# Learned estimates of DFT results for known or invented materials

Calculations on a chlorine dopant on a selenium site (ClSe) in CdCu2GeS2Se2 in No. 5 with an ML model of the study of a defect (r2SCAN, against HSE06's band edges) (remark: further charges may be stable) yield a defect formation enthalpy at mid-gap EF under the growth conditions most favourable to the defect of 0.78 eV.
Calculations on a phosphorus dopant on a tellurium site (PTe) in GeO6SrTe in No. 149 (in the growth that favours it most) with ML-r2SCAN with HSE06 band edges (remark: further charges may be stable) yield a formation energy with the Fermi level at midgap of 2.24 eV.
With ML-r2SCAN with HSE06 band edges, we obtain for N on Te's site in Zn8TeSe7 in F-43m (in the growth that favours it most) (remark: further charges may be stable) a formation energy with the Fermi level at midgap of 1.24 eV.
With ML-r2SCAN with HSE06 band edges, we obtain for a sulfur monovacancy (VS) in O2SSc2 in No. 194 (in the growth that favours it most) (remark: further charges may be stable) a formation energy with the Fermi level at midgap of 0.51 eV.
Calculations on hydrogen at an interstitial site (H(i)) in AlCu2InTe4 in No. 121 (in the growth that favours it most) with ML-r2SCAN+rVV10 with HSE06 band edges (remark: further charges may be stable) yield a formation energy with the Fermi level at midgap of 1.81 eV.
Calculations on As on S's site in Na2ScCrS4 in P2/m with an ML model of the study of a defect (r2SCAN+rVV10, against HSE06's band edges) (remark: further charges may be stable) yield a defect formation enthalpy at mid-gap EF under the growth conditions most favourable to the defect of 1.36 eV.
With ML-r2SCAN+rVV10 with HSE06 band edges, we obtain for a niobium dopant on a molybdenum site (NbMo) in Mo2S3Se in No. 6 (in the growth that favours it most) (remark: further charges may be stable) a formation energy with the Fermi level at midgap of -0.37 eV.
Calculations on a tantalum dopant on a manganese site (TaMn) in As4Mn in No. 2 with an ML model of the study of a defect (r2SCAN, against HSE06's band edges) (remark: further charges may be stable) yield a defect formation enthalpy at mid-gap EF under the growth conditions most favourable to the defect of 1.57 eV.
With ML-r2SCAN with HSE06 band edges, we obtain for Al on Ge's site in BaCu2GeS4 in P3121 (in the growth that favours it most) (remark: further charges may be stable) a formation energy with the Fermi level at midgap of -0.14 eV.
With an ML model of the study of a defect (r2SCAN, against HSE06's band edges, with one trapped carrier's self-interaction removed), we obtain for interstitial H in La2O3 in P-3m1 (remark: further charges may be stable) a defect formation enthalpy at mid-gap EF under the growth conditions most favourable to the defect of 1.00 eV.
With ML-r2SCAN with HSE06 band edges, we obtain for an oxygen monovacancy (VO) in Ag2Bi2O7W in No. 9 (in the growth that favours it most) (remark: further charges may be stable) a formation energy with the Fermi level at midgap of 1.48 eV.
Calculations on P on Se's site in MgZnSe2 in P3m1 (in the growth that favours it most) with ML-r2SCAN+rVV10 with HSE06 band edges (remark: further charges may be stable) yield a formation energy with the Fermi level at midgap of 0.91 eV.
With an ML model of the study of a defect (r2SCAN+rVV10, against HSE06's band edges), we obtain for magnesium at an interstitial site (Mg(i)) in Cl6GeK2Sn in No. 146 (remark: further charges may be stable) a defect formation enthalpy at mid-gap EF under the growth conditions most favourable to the defect of 2.50 eV.
With ML-r2SCAN+rVV10 with HSE06 band edges, we obtain for a lanthanum dopant on a barium site (LaBa) in BaCa5Te6 in No. 12 (in the growth that favours it most) (remark: further charges may be stable) a formation energy with the Fermi level at midgap of -0.91 eV.
With an ML model of the study of a defect (r2SCAN+rVV10, against HSE06's band edges, with one trapped carrier's self-interaction removed), we obtain for an aluminum dopant on a beryllium site (AlBe) in BeCdS2 in No. 122 (remark: further charges may be stable) a defect formation enthalpy at mid-gap EF under the growth conditions most favourable to the defect of -0.36 eV.
With ML-r2SCAN with HSE06 band edges, we obtain for a scandium-on-vanadium antisite (Sc(V)) in O9ScV3 in No. 11 (in the growth that favours it most) (remark: further charges may be stable) a formation energy with the Fermi level at midgap of 3.57 eV.
Calculations on an oxygen dopant on a selenium site (OSe) in PRhSe in No. 198 (in the growth that favours it most) with ML-r2SCAN with HSE06 band edges (remark: further charges may be stable) yield a formation energy with the Fermi level at midgap of 1.56 eV.
With ML-r2SCAN+rVV10 with HSE06 band edges, we obtain for Pt on Ga's site in GaSb in P63mc (in the growth that favours it most) (remark: further charges may be stable) a formation energy with the Fermi level at midgap of 2.16 eV.
With an ML model of the study of a defect (r2SCAN+rVV10, against HSE06's band edges), we obtain for oxygen at an interstitial site (O(i)) in As4InK in No. 62 (remark: further charges may be stable) a defect formation enthalpy at mid-gap EF under the growth conditions most favourable to the defect of 1.29 eV.
With ML-r2SCAN with HSE06 band edges, we obtain for a carbon dopant on a nitrogen site (CN) in N2SiSr in No. 61 (in the growth that favours it most) (remark: further charges may be stable) a formation energy with the Fermi level at midgap of 1.27 eV.
With ML-r2SCAN+rVV10 with HSE06 band edges, we obtain for Sr on Y's site in Y2Ge2Te5 in P-3m1 (in the growth that favours it most) (remark: further charges may be stable) a formation energy with the Fermi level at midgap of 0.03 eV.
With ML-r2SCAN with HSE06 band edges, we obtain for interstitial H in AgBe2GaS4 in I-42m (in the growth that favours it most) (remark: further charges may be stable) a formation energy with the Fermi level at midgap of 2.13 eV.
Calculations on a phosphorus dopant on a tellurium site (PTe) in BeTe in No. 216 with an ML model of the study of a defect (r2SCAN, against HSE06's band edges, with one trapped carrier's self-interaction removed) (remark: further charges may be stable) yield a defect formation enthalpy at mid-gap EF under the growth conditions most favourable to the defect of 0.02 eV.
With ML-r2SCAN with HSE06 band edges, we obtain for an antimony dopant on a tin site (SbSn) in HfNiSn in No. 216 (in the growth that favours it most) (remark: further charges may be stable) a formation energy with the Fermi level at midgap of -0.47 eV.
Calculations on a fluorine-on-nitrogen antisite (FN) in Ca2FN in No. 227 (in the growth that favours it most) with ML-r2SCAN with HSE06 band edges (remark: further charges may be stable) yield a formation energy with the Fermi level at midgap of 0.00 eV.
With ML-r2SCAN+rVV10 with HSE06 band edges, we obtain for Fe on Ga's site in Ag2Ga2Te3Se in C2 (in the growth that favours it most) (remark: further charges may be stable) a formation energy with the Fermi level at midgap of 0.38 eV.
With ML-r2SCAN with HSE06 band edges, we obtain for the oxygen self-interstitial (O(i)) in Al2O6Se in No. 58 (in the growth that favours it most) (remark: further charges may be stable) a formation energy with the Fermi level at midgap of 4.34 eV.
Calculations on a carbon dopant on a phosphorus site (CP) in Ba3P14 in No. 14 (in the growth that favours it most) with ML-r2SCAN with HSE06 band edges (remark: further charges may be stable) yield a formation energy with the Fermi level at midgap of 2.07 eV.
With an ML model of the study of a defect (r2SCAN, against HSE06's band edges), we obtain for interstitial F in Mg2TaBO6 in Pnma (remark: further charges may be stable) a defect formation enthalpy at mid-gap EF under the growth conditions most favourable to the defect of 3.01 eV.
With an ML model of the study of a defect (r2SCAN, against HSE06's band edges), we obtain for boron at an interstitial site (B(i)) in AcInO3 in No. 62 (remark: further charges may be stable) a defect formation enthalpy at mid-gap EF under the growth conditions most favourable to the defect of 1.34 eV.
With ML-r2SCAN+rVV10 with HSE06 band edges, we obtain for a tellurium-on-magnesium antisite (TeMg) in Mg2Te3Zn in No. 36 (in the growth that favours it most) (remark: further charges may be stable) a formation energy with the Fermi level at midgap of 1.62 eV.
With an ML model of the study of a defect (r2SCAN, against HSE06's band edges, with one trapped carrier's self-interaction removed), we obtain for hydrogen at an interstitial site (H(i)) in LaO6Y3 in No. 206 (remark: further charges may be stable) a defect formation enthalpy at mid-gap EF under the growth conditions most favourable to the defect of 0.78 eV.